Neural-network predictions for real and hypothetical materials:

When Ga7Ta3O18 in P1, No. 1 is calculated with ML-r2SCAN meta-GGA, the theoretical minimum κL is 1.4 W/(m·K).
We ran ML-r2SCAN meta-GGA on NbPd3 in Pmmn (remark: probably metallic, and in good metals electrons carry most of the heat) and found that its theoretical minimum κL is 1.0 W/(m·K).
When In2AlBr5 in P21/m, No. 11 is calculated with ML-r2SCAN+rVV10, the theoretical minimum κL is 0.25 W/(m·K).
When Ca3PdSn2O9 in P-3m1, No. 164 is calculated with ML-r2SCAN meta-GGA, the theoretical minimum κL is 1.6 W/(m·K).
When Al3V2CoRe6Ni in I4/mmm is calculated with ML-r2SCAN meta-GGA (remark: probably metallic, and in good metals electrons carry most of the heat), the theoretical minimum κL is 1.1 W/(m·K).
When La3CdO in Cmcm, No. 63 is calculated with ML-r2SCAN meta-GGA (remark: probably metallic, and in good metals electrons carry most of the heat), the theoretical minimum κL is 0.47 W/(m·K).
When Y5Cu2Ir in I4/mcm, No. 140 is calculated with ML-r2SCAN meta-GGA (remark: probably metallic, and in good metals electrons carry most of the heat), the theoretical minimum κL is 0.45 W/(m·K).
When YNi2As2 in I4/mmm, No. 139 is calculated with ML-r2SCAN meta-GGA (remark: probably metallic, and in good metals electrons carry most of the heat), the theoretical minimum κL is 0.9 W/(m·K).
When Ca2In2Ag2Pd in Fd-3m is calculated with ML-r2SCAN meta-GGA (remark: probably metallic, and in good metals electrons carry most of the heat), the theoretical minimum κL is 0.51 W/(m·K).
When Pd2CuIn in P2/c, No. 13 is calculated with ML-r2SCAN meta-GGA (remark: probably metallic, and in good metals electrons carry most of the heat), the theoretical minimum κL is 0.80 W/(m·K).
When La3RuGa3Ge2 in P-62m, No. 189 is calculated with ML-r2SCAN meta-GGA (remark: probably metallic, and in good metals electrons carry most of the heat), the theoretical minimum κL is 0.63 W/(m·K).
When Mg3Zn2Ga7Ni4Ge4Rh2 in P4/nmm, No. 129 is calculated with ML-r2SCAN meta-GGA (remark: probably metallic, and in good metals electrons carry most of the heat), the theoretical minimum κL is 0.9 W/(m·K).
We ran ML-r2SCAN meta-GGA on SrCa4LaIr2Au2 in C2/m, No. 12 (remark: probably metallic, and in good metals electrons carry most of the heat) and found that its theoretical minimum κL is 0.38 W/(m·K).
We ran ML-r2SCAN meta-GGA on CaMg3Ge10N16 in P-6m2, No. 187 and found that its theoretical minimum κL is 1.6 W/(m·K).
When BaPtAg in Cmcm is calculated with ML-r2SCAN meta-GGA (remark: probably metallic, and in good metals electrons carry most of the heat), the theoretical minimum κL is 0.38 W/(m·K).
We ran ML-r2SCAN+rVV10 on C14H18Pd2Br4N2 in P21/c, No. 14 and found that its theoretical minimum κL is 0.60 W/(m·K).
We ran ML-r2SCAN meta-GGA on LaScP2 in R-3m, No. 166 (remark: probably metallic, and in good metals electrons carry most of the heat) and found that its theoretical minimum κL is 0.9 W/(m·K).
We ran ML-r2SCAN meta-GGA on TiCo4Sr in F-43m (remark: probably metallic, and in good metals electrons carry most of the heat) and found that its theoretical minimum κL is 0.73 W/(m·K).
When AlRuGe4 in I4/mcm is calculated with ML-r2SCAN meta-GGA (remark: probably metallic, and in good metals electrons carry most of the heat), the theoretical minimum κL is 1.0 W/(m·K).
We ran ML-r2SCAN meta-GGA on Sc3MgGa3 in C2/m (remark: probably metallic, and in good metals electrons carry most of the heat) and found that its theoretical minimum κL is 0.9 W/(m·K).
We ran ML-r2SCAN meta-GGA on La2SrAl2Si2 in Immm (remark: probably metallic, and in good metals electrons carry most of the heat) and found that its theoretical minimum κL is 0.71 W/(m·K).
When ScCu2Zn10 in Fmmm is calculated with ML-r2SCAN meta-GGA (remark: probably metallic, and in good metals electrons carry most of the heat), the theoretical minimum κL is 1.0 W/(m·K).
We ran ML-r2SCAN+rVV10 on Sr2Gd4Cu2BiSbOs2 in Cm, No. 8 (remark: probably metallic, and in good metals electrons carry most of the heat) and found that its theoretical minimum κL is 0.46 W/(m·K).
We ran ML-r2SCAN meta-GGA on BaMg4Al in Pmma, No. 51 (remark: probably metallic, and in good metals electrons carry most of the heat) and found that its theoretical minimum κL is 0.63 W/(m·K).
When VRu3Si in Cmcm, No. 63 is calculated with ML-r2SCAN meta-GGA (remark: probably metallic, and in good metals electrons carry most of the heat), the theoretical minimum κL is 1.4 W/(m·K).
We ran ML-r2SCAN meta-GGA on Y7Al21InSbP28 in P1 and found that its theoretical minimum κL is 1.0 W/(m·K).
When Cu2Bi3Sb(WSe4)6 in P1, No. 1 is calculated with ML-r2SCAN+U, the theoretical minimum κL is 0.34 W/(m·K).
We ran ML-r2SCAN+rVV10 on Eu2Ag2Hg2Se2S7 in C2/m, No. 12 (remark: probably metallic, and in good metals electrons carry most of the heat) and found that its theoretical minimum κL is 0.45 W/(m·K).
We ran ML-r2SCAN meta-GGA on Zr7MoB16 in P6/mmm, No. 191 (remark: probably metallic, and in good metals electrons carry most of the heat) and found that its theoretical minimum κL is 2.5 W/(m·K).
When ordered RhAl0.25In0.75 in P4/mmm, No. 123 is calculated with ML-r2SCAN meta-GGA (remark: probably metallic, and in good metals electrons carry most of the heat), the theoretical minimum κL is 0.9 W/(m·K).
When Sr8NiCr2N8 in C2/m, No. 12 is calculated with ML-r2SCAN meta-GGA (remark: probably metallic, and in good metals electrons carry most of the heat), the theoretical minimum κL is 0.81 W/(m·K).
When Ca2La4Ru2Au5 in P4/mmm, No. 123 is calculated with ML-r2SCAN meta-GGA (remark: probably metallic, and in good metals electrons carry most of the heat), the theoretical minimum κL is 0.41 W/(m·K).